{"compound": "rhombohedral LaRu3H6", "space_group": "R32", "method": "ML-DFT-r2SCAN", "cohesive energy [eV/atom]": 3.91}
{"compound": "orthorhombic Sr4Sm2Ga3Ni9", "space_group": "Immm", "method": "ML-DFT-r2SCAN", "cohesive energy [eV/atom]": 3.91}
{"compound": "hexagonal BT4", "space_group": "P-6c2", "method": "ML-DFT-r2SCAN", "cohesive energy [eV/atom]": 6.68}
{"compound": "orthorhombic SiZnRh", "space_group": "Amm2", "method": "ML-DFT-r2SCAN", "cohesive energy [eV/atom]": 4.29}
{"compound": "orthorhombic Hf3RuN", "space_group": "Cmcm", "method": "ML-DFT-r2SCAN", "cohesive energy [eV/atom]": 7.12}
{"compound": "orthorhombic CrNiMo", "space_group": "Pnma", "method": "ML-DFT-r2SCAN", "cohesive energy [eV/atom]": 4.49}
{"compound": "ZrPd2Pt5", "space_group": "I4/mmm", "method": "ML-DFT-r2SCAN", "cohesive energy [eV/atom]": 5.93}
{"compound": "orthorhombic Sr5Si2Al2", "space_group": "Pbam", "method": "ML-DFT-r2SCAN", "cohesive energy [eV/atom]": 3.22}
{"compound": "trigonal TiNbFeAl3", "space_group": "P-3m1", "method": "ML-DFT-r2SCAN", "cohesive energy [eV/atom]": 4.80}
{"compound": "Cs2PuCl6", "space_group": "P43212", "method": "ML-r2SCAN+rVV10", "cohesive energy [eV/atom]": 3.79}
{"compound": "InTiWN2", "space_group": "P4mm", "method": "ML-DFT-r2SCAN", "cohesive energy [eV/atom]": 5.73}
{"compound": "triclinic MnP2S8", "space_group": "P-1", "method": "ML-r2SCAN+rVV10", "cohesive energy [eV/atom]": 3.53}